1. SbPO₄ (P6₂22): ML-r²SCAN (remark: without LO-TO splitting) highest phonon wavenumber at q = 0 (without LO–TO splitting) 1181 1/cm
2. TiOF (Pmmn): ML-r2SCAN+U+rVV10 (remark: without LO-TO splitting) highest phonon wavenumber at q = 0 (without LO–TO splitting) 652 1/cm
3. Al₂GeO₅ (P-1): ML-r2SCANh (remark: without LO-TO splitting) highest phonon wavenumber at q = 0 (without LO–TO splitting) 894 1/cm
4. Li4LuBi3S8 (I41/amd): ML-r²SCAN (remark: without LO-TO splitting) highest phonon wavenumber at q = 0 (without LO–TO splitting) 313 1/cm